# Output of a DFT surrogate for materials that may not exist (not simulated directly)

| Crystal | Space group | System | Method | Remark | Result |
|---|---|---|---|---|---|
| Ti₂CSb₂ | P-3m1 | neutral Sb monovacancy (V(Sb)), Sb-rich chemical potentials | ML-r2SCAN meta-GGA | - | formation energy E_f 1.08 eV |
| melt-quenched amorphous silicon gallium phosphorus oxide (Si₀.₆₂Ga₀.₂₂P₀.₁₆O₁.₉₇) | - | - | ML-r2SCAN+rVV10 | a learned potential made the glass | volumetric mass density 2.63 g cm⁻³ |
| HgS₂ | P4₃2₁2 | migration of the Hg vacancy, ion charge: 2, path: the easiest | ML-HSE06 on a learned potential's paths | - | activation energy for migration 0.61 eV |
| UHCl₆ | P-1 | (001) surface plane, from the bulk band edges | ML-HSE06 hybrid DFT | - | IP 8.20 eV |
| ZnSnBi₂ | I-42d | - | ML-r2SCAN+rVV10 | - | estimated VBM–CBM gap 0.00 eV |
| Na₂Ba₃Br₈ | C2/m | - | ML-r2SCAN+rVV10 | - | formation energy -2.21 eV atom⁻¹ |
| TiFeIrCl₆ | P-31c | neutral Cl monovacancy (V(Cl)), Cl-rich chemical potentials | ML-r2SCAN meta-GGA | - | formation energy E_f 3.03 eV |
| CdS/Al0.1875Ga0.8125As0.75Sb0.25 on InP(001) | - | - | ML-HSE06 with spin–orbit coupling | this method failed a lab check | conduction-band edge of Al₀.₁₈₇₅Ga₀.₈₁₂₅As₀.₇₅Sb₀.₂₅ above that of CdS 0.45 eV |